Surrogate-model predictions

monoclinic HfO2 (space group P21/c), Hf on the O sublattice adjacent to the N_i defect by ML-estimated HSE06 => pair binding energy at total charge +1 3.82 eV
InGaZnO4 (space group P2/m), complex of Fe in place of one Zn atom and a Sc_In substitution, an ordered alloy by ML-estimated HSE06 => binding energy of the complex formed via Fe_Zn(0) + Sc_In(0) → Fe_Zn–Sc_In(0) 0.07 eV
low quartz (SiO2), Sb atom occupying a Si site paired with an extra, interstitial N atom by ML-predicted HSE06 (remark: shallow levels aren't counted) => thermodynamic charge transition level (+3/+2) from the valence band 0.09 eV
ZrSiO4 (space group I41/amd), substitutional Na on the Si site as a nearest neighbour of a vacancy left by a missing Zr atom by estimated HSE06 (remark: shallow levels aren't counted) => ε(-1/-3) measured down from the conduction band edge 4.34 eV
β-Si3N4, Mg on Si's site next to interstitial Mn by estimated HSE06 => energy released by the reaction Mg_Si(-1) + Mn_i(+2) → Mg_Si–Mn_i(+1) 2.85 eV
rutile SnO2, C in place of one O atom next to F replacing an O atom by ML-HSE06 (remark: shallow levels aren't counted) => ε(+3/0) referenced to the valence band edge 2.16 eV
Si2N2O (space group Cmc21), complex of the Cu interstitial and a single O atom replacing N at nearest-neighbour separation by surrogate HSE06 => binding energy (positive if they attract) (O_N(-1) + Cu_i(-1) → O_N–Cu_i(-2)) 1.54 eV
c-In2O3, 1NN complex of a single Mn atom replacing In with the Na interstitial by estimated HSE06 => stabilization energy of the pair in Mn_In(+1) + Na_i(+1) → Mn_In–Na_i(+2) -0.25 eV
LiTaO3 (space group R3c), Na(i) [+1], rhombohedral by ML-estimated r2SCAN => migration barrier 1.75 eV
zinc-blende GaAs, Cl-on-As substitution directly beside N occupying one As site by estimated HSE06 => binding energy (positive if they attract) (Fermi level at mid-gap) 0.16 eV
monoclinic ZrO2 (space group P21/c), substitutional S on the O sublattice paired with Ti on the Zr site by ML-estimated HSE06 (remark: shallow levels aren't counted) => position of the -1/-2 level above the VBM 5.08 eV
β-Ga2O3, N occupying one O site next to the K_i defect by ML-predicted HSE06 (remark: shallow levels aren't counted) => ε(+1/0) above the valence band maximum 1.93 eV
4H-SiC (space group P63mc), Ca replacing a Si atom paired with a H atom at an interstitial site by ML-estimated HSE06 (remark: shallow levels aren't counted) => thermodynamic +1/0 level above the valence band 0.49 eV
bulk hexagonal BN, missing N atom beside F replacing a N atom by estimated HSE06 => energy lowering upon pairing, F_N(+1) + v_N(+1) → F_N–v_N(+2) -0.28 eV
zinc-blende SiGe (space group F-43m), 1NN complex of a single Ga atom replacing Si with substitutional Bi on the Si site, an ordered alloy by ML-predicted HSE06 => binding energy of the complex formed via Bi_Si(+1) + Ga_Si(-1) → Bi_Si–Ga_Si(0) 0.29 eV
TiO2 (space group I41/amd), Te atom at an interstitial site with charge +2, anatase by estimated r2SCAN => diffusion barrier 1.16 eV
ZnS (space group F-43m), interstitially diffusing Hf in the 0 charge state, zinc-blende by ML-predicted r2SCAN => migration barrier 1.27 eV
HfZrO4 (space group Pc), substitutional lanthanum on the hafnium sublattice next to substitutional zinc on the hafnium sublattice, an ordered alloy by estimated HSE06 => binding energy, neutral complex from neutral partners 1.17 eV
wurtzite GaN, Sr on the Ga site paired with a Ta atom occupying a Ga site by ML-HSE06 => charge-conserving binding energy for Sr_Ga(-1) + Ta_Ga(+2) → Sr_Ga–Ta_Ga(+1) 1.14 eV
scandia (space group Ia-3), migration of the vanadium interstitial, bixbyite, 5+ charge state by ML-HSE => migration barrier 1.99 eV
zinc-blende InP, substitutional Na on the In sublattice diffusing with a In vacancy [-5] by ML-estimated r2SCAN => rate-limiting migration barrier 1.74 eV
rutile GeO2, nearest-neighbor pair of an extra, interstitial nitrogen atom and tin in place of one germanium atom by ML-estimated HSE06 => binding energy (positive if they attract) (Sn_Ge(0) + N_i(+3) → Sn_Ge–N_i(+3)) 0.16 eV
2H-MoS2 (space group P63/mmc), Mn on the Mo site beside a F_S substitution by ML-estimated HSE06 => binding energy (positive if they attract) (between neutral defects) 0.64 eV
zinc-blende CdTe, Sb_Cd with a neighbouring V_Cd [+1] by estimated r2SCAN => energy barrier for diffusion (excluding formation) 1.71 eV